The material of interest, Ba(OH)<sub>2</sub>·H<sub>2</sub>O, has an ML-estimated band gap of 5.66 eV.

At room temperature, orthorhombic Ga<sub>2</sub>SnTe<sub>5</sub> (Pbam, orthorhombic) has an ML-estimated fundamental band gap of 0.65 eV.

TiFe12O20    ML-estimated band gap    2.65 electronvolts

What's the ML-estimated band gap of Ga<sub>15</sub>Sn<sub>4</sub>Sb<sub>11</sub>Te<sub>7</sub>? It's 0.65 eV.